# A fitted model's guesses for materials that may not exist

We ran ML-r2SCAN+rVV10 on an ordered Sn₀.₂₅Ge₀.₅Si₀.₂₅(100) slab in I-42d and found that its IP is 4.83 eV.
We ran ML-DFT (r2SCAN) on Sr₂TmAg₂Pt₁₄ in Cmmm and found that its ω_p is 4.25 eV.
We ran ML-r2SCAN+rVV10 on amorphous tellurium bismuth zirconium oxide (Te₀.₅₆Bi₀.₂₉Zr₀.₁₅O₁.₈₅₅) (remark: a learned potential made the glass) and found that its dens. is 6.28 g/cm³.
We ran ML-r2SCAN+U and HSE06 on ZrCuTi₂O₇ in C2 and found that its static dielectric constant ε_0 is 21.2.
We ran ML-DFT (r2SCAN) on Au2Al2Se3S in C2 (remark: without LO-TO splitting) and found that its maximum zone-center phonon frequency (no LO-TO splitting) is 433 1/cm.
When NiAl(110) on Ta-ended TaN(0001) (tungsten carbide structure) is calculated with ML-r2SCAN+rVV10 (remark: this method failed a lab check), the work of separation (WoS) is 4.70 J/m2.
When BaZnO₂(10-10) [P3₁21] on Ge(100) [Fd-3m] is calculated with ML-r2SCAN+rVV10 (remark: this method failed a lab check), the work of interfacial separation is 1.67 J/m2.
We ran ML-DFT (r2SCAN) on CaInPdCu in F-43m and found that its ω_p is 6.84 eV.